ML-r2SCAN+rVV10 predicts that the (201) facet of barium copper sulfur fluoride (space group P4/nmm) has an ionization potential of 3.07 eV.
ML-r2SCAN+rVV10 gives the (010) facet of YCoS3 (space group Cmc21) an ionization potential of 6.08 eV.
ML-r²SCAN predicts that the (0001) surface of Ca2BP2Cl (space group R-3m) has an ionization potential of 5.51 eV.
ML-r2SCAN+rVV10 predicts that the (0001) facet of Nb2Cr2O11 (space group R-3m) has an ionization potential of 8.85 eV.
ML-r²SCAN predicts that the (001) facet of potassium lutetium double phosphate (space group P21/m) has an ionization potential of 4.92 eV.
ML-r²SCAN gives the (111) facet of Rb2AgFeF6 (space group Fm-3m) an ionization potential of 4.63 eV.
ML-r²SCAN predicts that the (110) facet of zinc silicon arsenide (space group I-42d) has an ionization potential of 5.37 eV.
ML-r²SCAN predicts that the (112) facet of antimony telluroiodide (space group Pnma) has an ionization potential of 5.62 eV.
ML-r²SCAN gives the (11-22) facet of KNbMo2Si6N12 (space group P63/mcm) an ionization potential of 4.17 eV.
ML-r2SCAN+D4 predicts that the (10-12) surface of MgZrSe3 (space group P63/mmc) has an ionization potential of 5.77 eV.
ML-r²SCAN gives the (0001) surface of Tl2GeF6 (space group R-3m) an ionization potential of 7.32 eV.
ML-r2SCAN+rVV10 predicts that the (0001) facet of Sr4As2O7 (space group P-3m1) has an ionization potential of 4.72 eV.
ML-r²SCAN gives the (213) surface of LaAg2VO5 (space group I4/mcm) an ionization potential of 5.39 eV.
ML-r²SCAN gives the (01-18) facet of ErMg2CuPtSO5 (space group R-3m) (remark: 4f levels left out) an ionization potential of 4.16 eV.
ML-r²SCAN gives the (001) facet of LiB4GaO8 (space group Cmmm) an ionization potential of 7.00 eV.
ML-r2SCAN+rVV10 gives the (0001) facet of W3Te2Se4 (space group P3m1) an ionization potential of 4.92 eV.